crystal, space group, system, method, remark, result
Lu2HfSnS6, Cmmm, -, ML-DFT-HSE06, -, electronic permittivity 7.25
PaO2Cl, Cmcm, -, ML-r2SCAN+rVV10, -, bulk modulus 65 GPa
Cs2InAsTe, Ima2, -, ML-r2SCAN+rVV10, -, estimated band gap 1.53 eV
Fr2ReBr6, Fm-3m, -, ML-r2SCAN+rVV10, -, electron effective mass 2.49 electron masses
a-TaSiAsSb (atomic ratio Ta:Si:As:Sb = 13:20:24:43), -, -, ML-r2SCAN with HSE06's shift, a learned potential made the glass; this method failed a lab check, estimated Tauc gap 0.81 eV
SrBi2Ta2O9, Aea2, -, ML-DFT-HSE06, -, electronic permittivity 4.81
CsMnF3, R3m, -, ML-r2SCAN+rVV10, without LO-TO splitting, highest zone-center phonon 404 cm⁻¹
Ca2Bi2O5, P-1, -, ML-DFT-r2SCAN, -, static dielectric constant 18.2
Ba2AsSe, I41/amd, -, ML-DFT-r2SCAN, -, electronic permittivity 6.26
monoclinic As2Te3(100) on top of cubic CdTe(110), -, -, ML-r2SCAN+rVV10, this method failed a lab check, work of separation 0.19 J/m²
MgB3N3Se, P3112, at 300 K, ML-DFT-r2SCAN, -, isotopically pure lattice thermal conductivity 30.7 W/(m K)
Ca2CdN2, I4/mmm, -, ML-DFT-r2SCAN, -, formation energy -0.70 eV per atom